Surrogate-model predictions

Compound & Theory & Remark & Separation work [J m⁻²] \\
\hline
Pnma PdGe(101) on Fm-3m Yb(111) & surrogate r²SCAN+rVV10 & - & 2.7 \\
cubic Na (100)/orthorhombic Cu$_{3}$Sn (021) & surrogate r²SCAN+rVV10 & - & 1.3 \\
tetragonal CaO$_{2}$ (001)/cubic Ar (100) & surrogate r²SCAN+rVV10 & - & 0.1 \\
P4/mmm CuAu(101) on Pm-3m CsPbBr3(100) & surrogate r²SCAN+rVV10 & this method failed a lab check: work of separation & 0.7 \\
trigonal La$_{2}$O$_{2}$S (01$\bar{1}$1)/rhombohedral NaErS$_{2}$ (10$\bar{1}$4) & surrogate r²SCAN+rVV10 & - & 1.1 \\
cubic LaRu$_{2}$ (110)/tetragonal IrO$_{2}$ (101) & surrogate r²SCAN+rVV10 & - & 3.8 \\
orthorhombic SrTa$_{2}$O$_{6}$ (100)/cubic GaP (110) & surrogate r²SCAN+rVV10 & - & 1.1 \\
orthorhombic OsAs$_{2}$ (010)/trigonal Rb$_{2}$PtC$_{2}$ (11$\bar{2}$0) & surrogate r²SCAN+rVV10 & - & 0.9 \\
cubic TiN (100)/trigonal Ti$_{2}$O (01$\bar{1}$1) & surrogate r²SCAN+rVV10 & - & 2.4 \\
rhombohedral CsICl$_{2}$ (12$\bar{3}$2)/orthorhombic Ca$_{2}$GeO$_{4}$ (100) & surrogate r²SCAN+rVV10 & - & 0.5 \\
tetragonal MnPt (001)/cubic Ba$_{3}$SnO (110) & surrogate r²SCAN+rVV10 & - & 1.2 \\
cubic V (110)/hexagonal Li$_{3}$P (10$\bar{1}$0) & surrogate r²SCAN+rVV10 & this method failed a lab check: work of separation & 1.4 \\